# Properties predicted by machine learning

- BaMg2As2(0001) with a Li2S(111) overlayer: ML-r²SCAN+rVV10 with HSE06 band edges valence band offset of Li2S with respect to BaMg2As2 -2.0 eV
- LiCl(100) with a HgCdTe2(100) [zincblende (110)] overlayer: ML-r²SCAN+rVV10 with HSE06 band edges valence band offset of HgCdTe2 with respect to LiCl 2.8 eV
- I41/amd TiO2(112) on P42/mbc SeO2(100): ML-r²SCAN+rVV10 with HSE06 band edges valence band offset of TiO2 with respect to SeO2 1.0 eV
- Fm-3m CsF(100) on I41/a SrWO4(001): ML-r²SCAN+rVV10 with HSE06 band edges valence band offset of CsF with respect to SrWO4 -0.4 eV
- I-42d CuInSe2(101) on F-43m TaRuSb(110): ML-r²SCAN+rVV10 with HSE06 band edges valence band offset of CuInSe2 with respect to TaRuSb -0.3 eV
- R-3m Ba3Nb2O8(0001) on I-4 Cu2ZnSnS4(001), fit 2: ML-r²SCAN+rVV10 with HSE06 band edges valence band offset of Ba3Nb2O8 with respect to Cu2ZnSnS4 -2.9 eV
- ZnGeP2(110) with an AuBr(001) overlayer: ML-r²SCAN+rVV10 with HSE06 band edges valence band offset of AuBr with respect to ZnGeP2 -0.2 eV
- InN(10-10) with a RbDyO2(0001) overlayer: ML-r²SCAN+rVV10 with HSE06 band edges (remark: 4f levels left out) valence band offset of RbDyO2 with respect to InN 0.7 eV